Surrogate-model predictions

With surrogate r2SCAN+rVV10, we obtain for TlCl(100) with a SrGa$_4$(112) overlayer (remark: this method failed a lab check: work of separation) a work per unit area to separate the interface into two free surfaces of 0.36 J/m².

With surrogate r2SCAN+rVV10, we obtain for ScAl$_3$(100) with a cubic La(100) overlayer a work per unit area to separate the interface into two free surfaces of 2.41 J/m².

Calculations on I41/amd YSi2(001) on I-42d MgGeP2(001) with surrogate r2SCAN+rVV10 (remark: this method failed a lab check: work of separation) yield a work per unit area to separate the interface into two free surfaces of 1.94 J/m².

Calculations on Fe$_3$Si(100) with a MoN(10$\bar{1}$0) overlayer with surrogate r2SCAN+rVV10 yield a work per unit area to separate the interface into two free surfaces of 4.64 J/m².

Calculations on P4/mmm FePt(101) on Pnma SrCaSn(100) with surrogate r2SCAN+rVV10 (remark: this method failed a lab check: work of separation) yield a work per unit area to separate the interface into two free surfaces of 1.33 J/m².

Calculations on F-43m ZnS(110) on R-3m Sr3P2O8(01-15) with surrogate r2SCAN+rVV10 yield a work per unit area to separate the interface into two free surfaces of 0.73 J/m².

With surrogate r2SCAN+rVV10, we obtain for ErAs(100) with a TiN(100) overlayer a work per unit area to separate the interface into two free surfaces of 1.24 J/m².

With surrogate r2SCAN+rVV10, we obtain for NbRuSb(100) with a TmMg(110) overlayer (remark: this method failed a lab check: work of separation) a work per unit area to separate the interface into two free surfaces of 2.78 J/m².

With surrogate r2SCAN+rVV10, we obtain for ZrS(001) with a Nb$_4$N$_5$(001) overlayer a work per unit area to separate the interface into two free surfaces of 1.58 J/m².

Calculations on FeSn(10$\bar{1}$0) with an YGe$_3$(010) overlayer with surrogate r2SCAN+rVV10 yield a work per unit area to separate the interface into two free surfaces of 1.83 J/m².

With surrogate r2SCAN+rVV10, we obtain for Pnma SrSnO3(001) on Fm-3m PbF2(110) a work per unit area to separate the interface into two free surfaces of 0.97 J/m².

With surrogate r2SCAN+rVV10, we obtain for C2/m TaSb2(20-1) on P-3m1 SnS2(0001) (remark: this method failed a lab check: work of separation) a work per unit area to separate the interface into two free surfaces of 0.3 J/m².

Calculations on Fd-3m MgCu2(100) on P63/mmc Os(0001) with surrogate r2SCAN+rVV10 yield a work per unit area to separate the interface into two free surfaces of 3.59 J/m².

With surrogate r2SCAN+rVV10, we obtain for P63/mmc CuAlO2(10-10) on Pbam PbZrO3(001) a work per unit area to separate the interface into two free surfaces of 1.12 J/m².

Calculations on AlGaAs$_2$(112) [zincblende (110)] with an AlInN$_2$(100) [wurtzite (11-20)] overlayer with surrogate r2SCAN+rVV10 yield a work per unit area to separate the interface into two free surfaces of 1.52 J/m².

Calculations on Ge$_3$N$_4$(10$\bar{1}$0) with a Ge(100) overlayer with surrogate r2SCAN+rVV10 yield a work per unit area to separate the interface into two free surfaces of 2.3 J/m².

With surrogate r2SCAN+rVV10, we obtain for GaAs(110) with a Ba$_3$MgNb$_2$O$_9$(10$\bar{1}$2) overlayer a work per unit area to separate the interface into two free surfaces of 0.92 J/m².

Calculations on Ti$_3$SiC$_2$(0001) with a Ti$_3$O(10$\bar{1}$0) overlayer with surrogate r2SCAN+rVV10 yield a work per unit area to separate the interface into two free surfaces of 3.85 J/m².

Calculations on W$_2$C(010) with an Ag(110) overlayer with surrogate r2SCAN+rVV10 yield a work per unit area to separate the interface into two free surfaces of 2.66 J/m².

With surrogate r2SCAN+rVV10, we obtain for BaZrO$_3$(100) with a KLaS$_2$(10$\bar{1}$4) overlayer a work per unit area to separate the interface into two free surfaces of 1.67 J/m².

Calculations on P63/mmc Zr(0001) on I-4 ZnIn2Se4(001) with surrogate r2SCAN+rVV10 (remark: this method failed a lab check: work of separation) yield a work per unit area to separate the interface into two free surfaces of 2.95 J/m².

With surrogate r2SCAN+rVV10, we obtain for Pm-3n V3Sb(110) on Pnma Ca3AsN(100) (remark: this method failed a lab check: work of separation) a work per unit area to separate the interface into two free surfaces of 2.74 J/m².

Calculations on TaIr$_3$(111) with an YPt$_2$(111) overlayer with surrogate r2SCAN+rVV10 yield a work per unit area to separate the interface into two free surfaces of 4.29 J/m².

Calculations on AgLaOS(001) with a La$_4$Ti$_3$O$_{12}$(0001) overlayer with surrogate r2SCAN+rVV10 yield a work per unit area to separate the interface into two free surfaces of 1.06 J/m².

Calculations on Im-3m Ta(100) on R-3c TeO3(11-20) with surrogate r2SCAN+rVV10 (remark: this method failed a lab check: work of separation) yield a work per unit area to separate the interface into two free surfaces of 6.39 J/m².

Calculations on Ag$_2$GeO$_3$(001) with a Rh(100) overlayer with surrogate r2SCAN+rVV10 (remark: this method failed a lab check: work of separation) yield a work per unit area to separate the interface into two free surfaces of 2.57 J/m².

With surrogate r2SCAN+rVV10, we obtain for K$_3$P(10$\bar{1}$0) with a Sb$_2$Te(0001) overlayer (remark: this method failed a lab check: work of separation) a work per unit area to separate the interface into two free surfaces of 0.43 J/m².

Calculations on Fm-3m LiH(100) on R-3 CaSnO3(10-14) with surrogate r2SCAN+rVV10 yield a work per unit area to separate the interface into two free surfaces of 0.85 J/m².

With surrogate r2SCAN+rVV10, we obtain for Ge(100) with a Ru$_2$Si(001) overlayer (remark: this method failed a lab check: work of separation) a work per unit area to separate the interface into two free surfaces of 3.41 J/m².

Calculations on YAlO$_3$(001) with a Ni$_2$Ge(001) overlayer with surrogate r2SCAN+rVV10 (remark: this method failed a lab check: work of separation) yield a work per unit area to separate the interface into two free surfaces of 1.64 J/m².

With surrogate r2SCAN+rVV10, we obtain for F-43m ZnTe(110) on I-42d ZnSnSb2(100) a work per unit area to separate the interface into two free surfaces of 0.36 J/m².

Calculations on Ca$_3$SnO(110) with a ThO$_2$(110) overlayer with surrogate r2SCAN+rVV10 yield a work per unit area to separate the interface into two free surfaces of 1.47 J/m².